Surrogate-model predictions

ML-predicted HSE06 hybrid DFT gives Hf on Si's site next to Y on Si's site in α-quartz SiO2 (P3221) (remark: shallow levels aren't counted) an acceptor ionization energy (-/0) of 2.44 eV.

ML-predicted HSE06 hybrid DFT predicts that an interstitial H atom adjacent to a Sc-for-Si substitution in 4H-CSi (P6₃mc) has a pair binding energy ((Sc_Si-Hᵢ)²⁻ formed from Sc_Si⁻ + Hᵢ⁻, isolated defects minus complex) of -0.02 eV.

surrogate HSE06 hybrid DFT gives Asᵢ migration in cuprite Cu₂O (Pn-3m) (q=+1) a migration barrier of 0.66 eV.

estimated HSE06 hybrid DFT gives a F-for-O substitution adjacent to a B-for-Hf substitution in monoclinic HfO₂ a pair binding energy (neutral defects, isolated defects minus complex) of 5.4 eV.

ML-predicted HSE06 hybrid DFT gives an interstitial Cu atom adjacent to a Sn substitutional in Ge a pair binding energy ((Sn_Ge-Cuᵢ)⁺ formed from Sn_Ge⁰ + Cuᵢ⁺, isolated defects minus complex) of 0 eV.

ML-predicted HSE06 hybrid DFT gives a Mo-for-Ga substitution adjacent to a Ge-for-Ga substitution in GaN (remark: shallow levels aren't counted) a charge-state transition level (+/2+) referenced to the VBM of 2.06 eV.

ML-estimated HSE06 hybrid DFT predicts that Cᵢ migration in monoclinic O₂Zr (P2₁/c) (q=0) has a migration barrier of 2.03 eV.

ML-HSE06 hybrid DFT predicts that a Mg-for-Ge substitution adjacent to an As-for-O substitution in argutite (GeO₂) (remark: shallow levels aren't counted) has a charge-state transition level (3+/5+) referenced to the VBM of 0.76 eV.

ML-predicted HSE06 hybrid DFT gives a C-for-O substitution adjacent to an Al-for-Zr substitution in O₄SiZr (I4₁/amd) (remark: shallow levels aren't counted) a charge-state transition level (3+/5+) under the CBM of 4.63 eV.

surrogate r2SCAN meta-GGA predicts that Zn migration by the vacancy mechanism in Si (Fd-3m) (diamond-cubic, on Si's site, paired with a vacancy of Si, charge 0) has a migration barrier of 1.42 eV.

estimated HSE06 hybrid DFT predicts that an Y-for-Al substitution adjacent to a P-for-N substitution in AlN has a pair binding energy ((P_N-Y_Al)⁺ formed from P_N⁺ + Y_Al⁰, isolated defects minus complex) of 0.16 eV.

estimated HSE06 hybrid DFT gives a Zr-for-Al substitution adjacent to a Li-for-Al substitution in alpha-Al₂O₃ (R-3c) a pair binding energy (neutral defects, isolated defects minus complex) of 5.89 eV.

surrogate HSE06 hybrid DFT gives B on Si's site next to N on Ge's site in zinc-blende SiGe (F-43m) (an ordered alloy) a pair binding energy ((B_Si-N_Ge)⁰ formed from B_Si⁻ + N_Ge⁺, isolated defects minus complex) of 0.37 eV.

estimated HSE06 hybrid DFT predicts that a Re-for-Be substitution adjacent to a Li-for-Be substitution in wurtzite BeO (P6₃mc) has a pair binding energy ((Li_Be-Re_Be)²⁻ formed from Li_Be⁻ + Re_Be⁻, isolated defects minus complex) of -0.28 eV.

surrogate HSE06 hybrid DFT predicts that a Re-for-Ga substitution adjacent to a La-for-In substitution in GaInO₄Zn (P2/m) (an ordered alloy) (remark: shallow levels aren't counted) has a charge-state transition level (2+/3+) referenced to the VBM of 1.77 eV.

surrogate HSE06 hybrid DFT gives a vacancy on the P sublattice adjacent to a Ga-for-P substitution in InP a pair binding energy ((Ga_P-V_P)³⁺ formed from Ga_P⁺ + V_P²⁺, isolated defects minus complex) of 0.46 eV.

ML-predicted HSE06 hybrid DFT predicts that interstitial vanadium diffusion in hexagonal La₂O₃ (P-3m1) (q=+3) has a migration barrier of 1.52 eV.

ML-predicted HSE06 hybrid DFT predicts that an interstitial Li atom adjacent to a W-for-Hf substitution in HfO₄Zr (Pc) (an ordered alloy) has a pair binding energy ((W_Hf-Liᵢ)³⁻ formed from W_Hf³⁻ + Liᵢ⁰, isolated defects minus complex) of 1.17 eV.

ML-predicted HSE06 hybrid DFT gives a Mg substitutional adjacent to an In substitutional in cubic diamond (C) a pair binding energy (neutral defects, isolated defects minus complex) of 6.53 eV.

estimated HSE06 hybrid DFT gives a Nb-for-B substitution adjacent to a C-for-B substitution in BN (F-43m) a pair binding energy (E_F at the CBM, isolated defects minus complex) of 1.71 eV.

ML-predicted HSE06 hybrid DFT gives an interstitial Cr atom adjacent to a Sr-for-Ga substitution in monoclinic Ga₂O₃ (remark: shallow levels aren't counted) a charge-state transition level (+/2+) referenced to the VBM of 1.77 eV.

ML-r2SCAN meta-GGA predicts that the Cu–vacancy pair moving on the Si sublattice in fluorite-type NiSi₂ (Fm-3m) has a migration barrier of 1.67 eV.

surrogate HSE06 hybrid DFT gives Nb on Mo's site next to W on Mo's site in 2H-MoS2 (P63/mmc) a pair binding energy (E_F at the CBM, isolated defects minus complex) of -0.13 eV.

estimated HSE06 hybrid DFT predicts that a vacancy on the O sublattice adjacent to a P-for-Ce substitution in cubic CeO₂ has a pair binding energy (neutral defects, isolated defects minus complex) of 0.97 eV.

ML-HSE06 hybrid DFT gives an Y-for-Ca substitution adjacent to a Te-for-F substitution in CaF₂ (Fm-3m) a pair binding energy ((Te_F-Y_Ca)⁴⁺ formed from Te_F³⁺ + Y_Ca⁺, isolated defects minus complex) of -0.9 eV.

surrogate HSE06 hybrid DFT gives an interstitial N atom adjacent to a Cu-for-Ga substitution in AsGa (remark: shallow levels aren't counted) a charge-state transition level (2-/-) under the CBM of 0.26 eV.

ML-estimated HSE06 hybrid DFT predicts that an interstitial K atom adjacent to a Ba-for-Si substitution in β-N₄Si₃ (remark: shallow levels aren't counted) has a charge-state transition level (0/+) referenced to the VBM of 1.34 eV.

ML-predicted HSE06 hybrid DFT predicts that Mo on W's site next to interstitial Be in 2H-WSe2 (P63/mmc) has a pair binding energy (neutral defects, isolated defects minus complex) of -0.05 eV.

estimated HSE06 hybrid DFT predicts that an interstitial N atom adjacent to a Si-for-Zn substitution in OZn has a pair binding energy (E_F at the CBM, isolated defects minus complex) of 1.78 eV.

ML-predicted HSE06 hybrid DFT predicts that an interstitial H atom adjacent to an Al-for-Ga substitution in GaP has a pair binding energy (E_F at the CBM, isolated defects minus complex) of 0.25 eV.

ML-HSE06 hybrid DFT predicts that an interstitial Cu atom adjacent to a vacancy on the As sublattice in cubic AsB (remark: shallow levels aren't counted) has a donor ionization energy (0/+) of 1.37 eV.

estimated r2SCAN meta-GGA gives Niᵢ migration in ordered zinc blende As₂GaIn (P-4m2) (q=+2) a migration barrier of 0.42 eV.